Estimates from a network trained on simulations for real and hypothetical materials (not calculations).

tetragonal Ba3Al2O5F2 in I4/mmm, No. 139 / ML-r2SCAN meta-GGA / widest phonon gap: 4 cm-1
monoclinic Y2RuO5 in C2/c, No. 15 / ML-r2SCAN meta-GGA / widest phonon gap: 4 cm-1
trigonal YHfPO6 in P-31c, No. 163 / ML-r2SCAN meta-GGA / widest phonon gap: 80 cm-1
triclinic Cs3CoB3AuO14 in P-1, No. 2 / ML-r2SCAN+U / widest phonon gap: 207 cm-1
monoclinic BaLaSe2F in Cm, No. 8 / ML-r2SCAN+rVV10 / widest phonon gap: 40 cm-1
triclinic Zn2(VO4)(OH) in P-1, No. 2 / ML-r2SCAN meta-GGA / widest phonon gap: 2565 cm-1
rhombohedral Sc3S2 in R-3m, No. 166 / ML-r2SCAN meta-GGA / widest phonon gap: 44 cm-1
Hg2Ta2O7 in Fd-3m / ML-r2SCAN meta-GGA / widest phonon gap: 74 cm-1
triclinic BaMn2(P2O7)2 in P-1, No. 2 / ML-r2SCAN+U / widest phonon gap: 147 cm-1
rhombohedral SiTi in R3m, No. 160 / ML-r2SCAN meta-GGA / widest phonon gap: 14 cm-1
monoclinic BaMg7Hg4F24 in Cm, No. 8 / ML-r2SCAN meta-GGA / widest phonon gap: 6 cm-1
cubic Mg4NbAl6VS16 in I-43m, No. 217 / ML-r2SCAN meta-GGA / widest phonon gap: 8 cm-1
monoclinic K3(CO3)F in Cc, No. 9 / ML-r2SCAN meta-GGA / widest phonon gap: 392 cm-1
Ho3Al5O12 garnet / ML-r2SCAN meta-GGA / widest phonon gap: 36 cm-1
rhombohedral RbZr2(AsO4)3 in R-3c, No. 167 / ML-r2SCAN meta-GGA / widest phonon gap: 309 cm-1
cubic Al3Co in Fm-3m, No. 225 / ML-r2SCAN meta-GGA / widest phonon gap: 11 cm-1
monoclinic C20H12SbP2O4 in C2/c, No. 15 / ML-r2SCAN+rVV10 / widest phonon gap: 1466 cm-1
Be2Si2AsP3 in C2 / ML-r2SCAN meta-GGA / widest phonon gap: 57 cm-1
hexagonal CoRu7 in P-6m2, No. 187 / ML-r2SCAN meta-GGA / widest phonon gap: 0 cm-1
monoclinic Nb4C3O2 in Cm, No. 8 / ML-r2SCAN meta-GGA / widest phonon gap: 81 cm-1
AlIrO4 in Cmmm / ML-r2SCAN+U / widest phonon gap: 11 cm-1
rhombohedral NH4Be2(AsO3)F2 in R3, No. 146 / ML-r2SCAN+rVV10 / widest phonon gap: 1620 cm-1
monoclinic Mg6In5Ge in P2/m, No. 10 / ML-r2SCAN meta-GGA / widest phonon gap: 9 cm-1
monoclinic Ba(OCN)2 in C2/c, No. 15 / ML-r2SCAN meta-GGA / widest phonon gap: 311 cm-1
hexagonal BaCa(CO3)2 in P6_3/m, No. 176 / ML-r2SCAN meta-GGA / widest phonon gap: 338 cm-1
rhombohedral Pr6Mg3SiGe2O18 in R-3, No. 148 / ML-r2SCAN meta-GGA / widest phonon gap: 27 cm-1
orthorhombic Sr4Te3S in Cmmm, No. 65 / ML-r2SCAN+rVV10 / widest phonon gap: 2 cm-1
hexagonal InNb3S6 in P6_322, No. 182 / ML-r2SCAN meta-GGA / widest phonon gap: 28 cm-1
SrTiTeO6 in P-31c / ML-r2SCAN meta-GGA / widest phonon gap: 42 cm-1
rhombohedral In2AlMoO6 in R3, No. 146 / ML-r2SCAN+U / widest phonon gap: 18 cm-1
cubic VO in Pm-3m, No. 221 / ML-r2SCAN meta-GGA / widest phonon gap: 36 cm-1
BaTi10Ni3Mo3O29 in P-1 / ML-r2SCAN+U / widest phonon gap: 0 cm-1